Rough figures, taken from calculations and perturbed at random

## HfO2 (space group Pca21), N on O's site next to Sc on Hf's site
approximate hybrid DFT (HSE06) results
remark: the host may rearrange around N_O–Sc_Hf(+4); N_O–Sc_Hf(+4) may not be converged
transition level above valence band (+4/+3): 0.75 eV